# Predictions of a model fitted to DFT for real and hypothetical materials

When a film of SrAgP(0001) on Te2O5(100) is calculated with ML-r2SCAN+rVV10 with HSE06 band edges, the VBO (film − the substrate) is 2.6 eV.
When a film of AgAlTe2(101) on BeO(0001)A is calculated with ML-r2SCAN+rVV10 with HSE06 band edges, the VBO (film − the substrate) is 4.1 eV.
When a film of Se(10-10) on WSe2(0001) is calculated with ML-r2SCAN+rVV10 with HSE06 band edges, the VBO (film − the substrate) is -0.3 eV.
When I4/mmm Sr2ZnN2(001) on P-3m1 La2O3(0001) is calculated with ML-r2SCAN+rVV10 with HSE06 band edges, the VBO (film − the substrate) is 2.6 eV.
We ran ML-r2SCAN+rVV10 with HSE06 band edges on a film of MgSe2(110) on Ca3WO6(10-1) and found that its VBO (film − the substrate) is 2.3 eV.
When a film of PtS2(0001) on Nd2O2S(0001) is calculated with ML-r2SCAN+rVV10 with HSE06 band edges (remark: 4f levels left out), the VBO (film − the substrate) is 0.0 eV.
When Cmce P(010) on Fm-3m GeTe(100) is calculated with ML-r2SCAN+rVV10 with HSE06 band edges, the VBO (film − the substrate) is -0.2 eV.
We ran ML-r2SCAN+rVV10 with HSE06 band edges on a film of PbBrF(001) on NdOBr(001) (remark: 4f levels left out) and found that its VBO (film − the substrate) is 0.0 eV.
We ran ML-r2SCAN+rVV10 with HSE06 band edges on a film of MgGeAs2(110) on Ag2ZnSnS4(001) and found that its VBO (film − the substrate) is 0.2 eV.
We ran ML-r2SCAN+rVV10 with HSE06 band edges on a film of LiH(100) on SnSe2(0001) and found that its VBO (film − the substrate) is 0.6 eV.
We ran ML-r2SCAN+rVV10 with HSE06 band edges on a film of MgTe(11-20) on cubic PbTiO3(100) and found that its VBO (film − the substrate) is 1.9 eV.
We ran ML-r2SCAN+rVV10 with HSE06 band edges on a film of BiNbO4(110) on BaHBr(101), lattice match 4 and found that its VBO (film − the substrate) is -1.3 eV.
When I41/a BaAu2O4(110) on P-3m1 Li2CeN2(0001) is calculated with ML-r2SCAN+rVV10 with HSE06 band edges, the VBO (film − the substrate) is -1.1 eV.
We ran ML-r2SCAN+rVV10 with HSE06 band edges on a film of SnO2(110) on AlF3(0001) and found that its VBO (film − the substrate) is 3.0 eV.
We ran ML-r2SCAN+rVV10 with HSE06 band edges on P-3m1 ZrSe2(0001) on R-3c Al2O3(0001) and found that its VBO (film − the substrate) is 1.2 eV.
When a film of Li2Te(110) on CaSe(100) is calculated with ML-r2SCAN+rVV10 with HSE06 band edges, the VBO (film − the substrate) is 0.4 eV.